Learned estimates of DFT results for real and hypothetical materials

Task: estimate the ML-DD-RSH-CAM result for K_Ba in Ba3In2O6 (I4/mmm, no. 139) (remark: further charges may be stable).
Answer: E(−1/0) - E_VBM 1.06 eV

Task: estimate the ML-hybrid DFT (HSE06) result for As on Te's site in Cu2Al2Te3S (C2) (remark: further charges may be stable).
Answer: E(−1/0) - E_VBM 0.23 eV

Task: estimate the ML-r2SCAN with HSE06 band edges result for In_Ba in Ba2Y(CO3)2F3 (Pbcn, no. 60) (remark: further charges may be stable).
Answer: E(−1/0) - E_VBM 3.56 eV

Task: estimate the ML-hybrid DFT (HSE06) result for N_O in BaNb2BiBO9 (Pba2, no. 32) (remark: further charges may be stable).
Answer: E(−1/0) - E_VBM 1.48 eV

Task: estimate the ML-hybrid DFT (HSE06) result for N_S in YBS3 (P2_1/c, no. 14) (remark: further charges may be stable).
Answer: E(−1/0) - E_VBM 0.65 eV

Task: estimate the ML-r2SCAN with HSE06 band edges result for V_B in ZnBAsS (R3m, no. 160) (remark: further charges may be stable).
Answer: E(−1/0) - E_VBM 0.42 eV

Q: What does ML-r2SCAN with HSE06 band edges give for C on O's site in Sc2Si2O7 (C2/m) (remark: further charges may be stable)?
A: The E(−1/0) - E_VBM is 3.53 eV.

Task: estimate the ML-DD-RSH-CAM result for Ga_Ti in Ga4TiSe7 (Pc, no. 7) (remark: further charges may be stable).
Answer: E(−1/0) - E_VBM 1.48 eV

Q: What does ML-r2SCAN with HSE06 band edges give for Li_Cd in LiCdInS3 (Cm, no. 8) (remark: further charges may be stable)?
A: The E(−1/0) - E_VBM is 0.59 eV.

Task: estimate the ML-r2SCAN with HSE06 band edges result for H_i in gurimite (Ba3V2O8) (remark: further charges may be stable).
Answer: E(−1/0) - E_VBM 4.68 eV

Q: What does ML-DD-RSH-CAM give for H_i in Ta2Pd3Se8 (Pbam, no. 55) (remark: further charges may be stable)?
A: The E(−1/0) - E_VBM is 1.12 eV.

Task: estimate the ML-r2SCAN with HSE06 band edges result for N on O's site in GeSi2O6 (C2/c) (remark: further charges may be stable).
Answer: E(−1/0) - E_VBM 3.52 eV